Surrogate-model predictions (not first-principles results):

| compound | symmetry | theory | result |
|---|---|---|---|
| trigonal Mn3Pd2Cu(10-13) surface | P-3m1, #164 | ML-r2SCAN | electron work function 4.21 eV |
| Ge4PtIn2Al | Pbam | ML-r²SCAN+rVV10 | bulk elastic modulus 82 GPa |